Machine-learning estimates (not first-principles results):

ThTi2Fe9 in R-3m / ML-r2SCAN meta-GGA / mean atomic volume 14 Å3/atom
NbGaZn2 in P-3c1 / ML-r2SCAN meta-GGA / mean atomic volume 15 Å3/atom